amorphous Ge60Hf38La2 oxide
functional: ML-r2SCAN+rVV10
remark: a learned potential made the glass
formation energy: -2.5 eV/atom

amorphous Ag26Te62Se12
functional: ML-r2SCAN+rVV10
remark: a learned potential made the glass
formation energy: 0.0 eV/atom

amorphous Si72In28 oxynitride with 65% N
functional: ML-r2SCAN+rVV10
remark: a learned potential made the glass
formation energy: -1.5 eV/atom

amorphous Ga-Fe-B (38 at.% Fe and 16 at.% B, balance Ga)
functional: ML-r2SCAN
remark: a learned potential made the glass
formation energy: 0.1 eV/atom